Machine-learning estimates for possibly hypothetical materials (not calculations):

ML-DFT (r2SCAN) gives Ge₄PdPt₃Y₂ (#115) a G of 31.0 GPa.
ML-r2SCAN+rVV10 gives Cd₂I₁₂Ni₂PbSc (#1) an estimated band gap of 0.55 eV.
ML-r2SCAN+rVV10 gives PtH2I4 (P-1) an electron effective mass m* of 0.68 mₑ.
ML-DFT (r2SCAN) gives Bi₂Ga₆Na₃Nb₃O₂₁ (#127) a r2SCAN-calculated ε_inf of 4.51.
an ML model of the study of adsorption in HSE06 (starting from r2SCAN's structures) gives an indium tellurate(10-11) slab (#150) a hydrogen adsorption energy calculated with the HSE06 hybrid functional of -1.23 eV.
ML-DFT (r2SCAN) gives gadolinium pyrogermanate (#12) (remark: without LO-TO splitting) a top zone-centre optical mode of 910 cm^-1.
ML-r2SCAN+rVV10 with HSE06 band edges gives the point defect Sr_{Y} in RbS₂Y (#166) (remark: further charges may be stable) a transition level ε(0/1-) measured from the VBM of 0.51 eV.
ML-DFT (r2SCAN) predicts that InAlAs₂(001) with an YRh₅ overlayer has an interface energy per unit area of -0.67 J/m2.
ML-hybrid DFT (HSE06) gives interstitial Cu in ScMoN3 (P21/m) (remark: further charges may be stable) a transition level ε(1+/0) measured from the VBM of 2.17 eV.
ML-RPBE predicts that a Ca₂GdGe₆Ir₆(113) slab (#69) has an energy of carbon adsorption with the revised Perdew–Burke–Ernzerhof (RPBE) functional of 2.24 eV.
ML-r2SCAN and r2SCAN+rVV10 gives Br₅KPb₂ (#140) an electronic part of the relative permittivity (εel) of 4.64.
ML-HSE06 with spin–orbit coupling gives the interface of GaAsSb (31.25% Sb) with In₀.₈₁₂₅Ga₀.₁₈₇₅As₀.₆₈₇₅P₀.₃₁₂₅, coherently strained to (001)-oriented GaAs (remark: this method failed a lab check) a ΔEc (In₀.₈₁₂₅Ga₀.₁₈₇₅As₀.₆₈₇₅P₀.₃₁₂₅ relative to GaAs₀.₆₈₇₅Sb₀.₃₁₂₅) of -0.46 eV.
ML-DFT (r2SCAN) gives Cl₃H₃IrK₃ (#5) a hole eff. mass of 16.7 mₑ.
ML-r2SCAN+rVV10 with HSE06 band edges predicts that the TaN(110)/1L MoSe₂ junction (remark: this method failed a lab check) has an n-SBH of 0.57 eV.
ML-HSE06 with spin–orbit coupling predicts that the interface of In₀.₂₅Al₀.₆₂₅Ga₀.₁₂₅Sb with CdHgTe (93.75% Cd), coherently strained to (001)-oriented GaSb (remark: this method failed a lab check) has a ΔEv (In₀.₂₅Al₀.₆₂₅Ga₀.₁₂₅Sb relative to Cd₀.₉₃₇₅Hg₀.₀₆₂₅Te) of 0.33 eV.
ML-r2SCAN with HSE06 band edges predicts that ZnO(10-10) with a ScAl₃ overlayer (remark: this method failed a lab check) has an n-SBH of -0.37 eV.